1. MgBeSe2 [I-42d]: ML-r2SCAN+rVV10 bulk elastic modulus 64 GPa
2. Si(110) with a NbPd3 overlayer: ML-r2SCAN areal energy density of the interface -0.12 J m⁻²
3. NbTe4(100) (P4/mcc) grown on Ag3PS4(100) (Pmn2_1): ML-r2SCAN+rVV10 (remark: this method failed a lab check) work of separation 0.36 J m⁻²
4. SiO2 [C2221], Ag on Si's site: ML-HSE06 (remark: further charges may be stable) acceptor ionization energy (0/−) 2.69 eV